## rhombohedral ordered Ga0.8In0.2Sb (space group R3m)
ML-r2SCAN+rVV10 results
vibrational free energy F_vib at T = 600 K: -195 meV/atom